Estimated by a model fitted to DFT

Calculations on tantalum disilicide (0001) (P6422) with a Ru2Si(100) (Pnma) overlayer with surrogate r2SCAN+rVV10 yield a work of separation per unit area of 5.3 J m-2.
With surrogate r2SCAN+rVV10, we obtain for potassium arsenide (10-10) (P63/mmc) with a Pt2Ge(11-21) (P-62m) overlayer (remark: this method failed a lab check: work of separation) a work of separation per unit area of 1.1 J m-2.
With surrogate r2SCAN+rVV10, we obtain for V3Sn(100) (Pm-3n) with a calcium(100) (Fm-3m) overlayer a work of separation per unit area of 2 J m-2.
Calculations on Imma BaAg2(121) on F-43m ScNiBi(110) with surrogate r2SCAN+rVV10 (remark: this method failed a lab check: work of separation) yield a work of separation per unit area of 1.5 J m-2.
Calculations on HfIr3(110) (Pm-3m) with a Hf5Te4(110) (I4/m) overlayer with surrogate r2SCAN+rVV10 yield a work of separation per unit area of 3.2 J m-2.
With surrogate r2SCAN+rVV10, we obtain for Im-3m K(111) on P63mc ZnS(0001)B (remark: this method failed a lab check: work of separation) a work of separation per unit area of 1 J m-2.
With surrogate r2SCAN+rVV10, we obtain for InGaP2(100) (P-4m2) [zincblende (110)] with a vanadium(110) (Im-3m) overlayer (remark: this method failed a lab check: work of separation) a work of separation per unit area of 3.1 J m-2.
With surrogate r2SCAN+rVV10, we obtain for iron palladium (101) (P4/mmm) with a niobium(111) (Im-3m) overlayer a work of separation per unit area of 3.6 J m-2.